Machine-learning estimates, not calculations

{"compound": "α-Al2O3", "space_group": "R-3c", "system": "interstitial O next to interstitial vanadium (V, which isn't a vacancy)", "method": "ML-estimated HSE06 hybrid DFT", "remark": "shallow levels aren't counted", "(+3/+2) level relative to the valence band maximum [eV]": 2.1}